I4/mcm TlInTe2(110) on Pbcn AlTaO4(010) was studied in ML-r2SCAN+rVV10 with HSE06 band edges, where its valence band offset (TlInTe2 relative to AlTaO4) equals 2.85 eV.
a film of Fm-3m LiI (100) on Pn-3m SiC2N4 (100) was studied in ML-r2SCAN+rVV10 with HSE06 band edges, where its valence band offset (LiI relative to SiC2N4) equals 1.15 eV.
a film of P4/mmm K2PtCl4 (100) on Fd-3m Y2Ti2O7 (110) was studied in ML-r2SCAN+rVV10 with HSE06 band edges, where its valence band offset (K2PtCl4 relative to Y2Ti2O7) equals 1.19 eV.
Within ML-r2SCAN+rVV10 with HSE06 band edges, a film of P2_1/c TlAsS2 (001) on R-3m RbHoO2 (10-11) (remark: 4f levels left out) is found to have a valence band offset (TlAsS2 relative to RbHoO2) of 1.23 eV.
a film of Pnma SrCaSi (100) on R-3m KPrO2 (0001) was studied in ML-r2SCAN+rVV10 with HSE06 band edges (remark: 4f levels left out), where its valence band offset (SrCaSi relative to KPrO2) equals 3.57 eV.
Within ML-r2SCAN+rVV10 with HSE06 band edges, a film of P6_3/mmc SrCuAs (10-10) on P6_3/mmc WSe2 (0001) is found to have a valence band offset (SrCuAs relative to WSe2) of 1.28 eV.
Within ML-r2SCAN+rVV10 with HSE06 band edges, a film of Fd-3m ZnRh2O4 (110) on Fdd2 Ba3P4 (100) is found to have a valence band offset (ZnRh2O4 relative to Ba3P4) of -1.14 eV.
Cmcm CaSO4(100) on P-3m1 SrZn2P2(0001) was studied in ML-r2SCAN+rVV10 with HSE06 band edges, where its valence band offset (CaSO4 relative to SrZn2P2) equals -4.34 eV.
a film of Fd-3m C (110) on C2/m Ga2O3 (100) was studied in ML-r2SCAN+rVV10 with HSE06 band edges, where its valence band offset (C relative to Ga2O3) equals 1.98 eV.
a film of P4_2/mnm TiO2 (100) on Pm-3m KZnF3 (100) was studied in ML-r2SCAN+rVV10 with HSE06 band edges, where its valence band offset (TiO2 relative to KZnF3) equals 1.34 eV.
Within ML-r2SCAN+rVV10 with HSE06 band edges, I4/mmm Sr3Ti2O7(001) on Cmc21 Si2N2O(100), fit 4 is found to have a valence band offset (Sr3Ti2O7 relative to Si2N2O) of 2.87 eV.
a film of Fm-3m SrF2 (111) on Pm-3m Mg3NF3 (100) was studied in ML-r2SCAN+rVV10 with HSE06 band edges, where its valence band offset (SrF2 relative to Mg3NF3) equals -4.08 eV.
Within ML-r2SCAN+rVV10 with HSE06 band edges, R-3m CdCN2(01-12) on Fd-3m MgAl2O4(100) is found to have a valence band offset (CdCN2 relative to MgAl2O4) of 2.20 eV.
a film of Cmc2_1 BaZnF4 (110) on F-43m GaSb (110) was studied in ML-r2SCAN+rVV10 with HSE06 band edges, where its valence band offset (BaZnF4 relative to GaSb) equals -4.90 eV.
a film of Cmcm YBO3 (100) on P4_2/nmc ZrO2 (100), lattice match 3 was studied in ML-r2SCAN+rVV10 with HSE06 band edges, where its valence band offset (YBO3 relative to ZrO2) equals -0.12 eV.
a film of I4_1/amd NbBO4 (110) on I-42d CuInSe2 (110) was studied in ML-r2SCAN+rVV10 with HSE06 band edges, where its valence band offset (NbBO4 relative to CuInSe2) equals -3.22 eV.
Within ML-r2SCAN+rVV10 with HSE06 band edges, a film of P4_2/mnm ZnF2 (100) on I4/mmm Ca4As2O (001) is found to have a valence band offset (ZnF2 relative to Ca4As2O) of -4.55 eV.
Within ML-r2SCAN+rVV10 with HSE06 band edges, a film of Pmc2_1 AlInN2 (100) [wurtzite (11-20)] on F-43m InAs (100) is found to have a valence band offset (AlInN2 relative to InAs) of -1.17 eV.
Within ML-r2SCAN+rVV10 with HSE06 band edges, I41/a CaZnF4(112) on P63mc GaN(0001)A is found to have a valence band offset (CaZnF4 relative to GaN) of -3.16 eV.
Within ML-r2SCAN+rVV10 with HSE06 band edges, Fm-3m MgSe(100) on I4/mcm CsN3(101), fit 2 is found to have a valence band offset (MgSe relative to CsN3) of 1.96 eV.
Fm-3m KCl(100) on P63/mmc CuAlO2(10-10) was studied in ML-r2SCAN+rVV10 with HSE06 band edges, where its valence band offset (KCl relative to CuAlO2) equals -1.87 eV.
Within ML-r2SCAN+rVV10 with HSE06 band edges, a film of I4/m Ba2CaWO6 (101) on Cmcm InVO4 (011) is found to have a valence band offset (Ba2CaWO6 relative to InVO4) of 2.01 eV.
Within ML-r2SCAN+rVV10 with HSE06 band edges, a film of R-3m SrCN2 (01-12) on C2/m MnPS3 (001) is found to have a valence band offset (SrCN2 relative to MnPS3) of 1.50 eV.
R-3c LaAlO3(01-12) on F-43m NbFeSb(110), fit 2 was studied in ML-r2SCAN+rVV10 with HSE06 band edges, where its valence band offset (LaAlO3 relative to NbFeSb) equals -2.60 eV.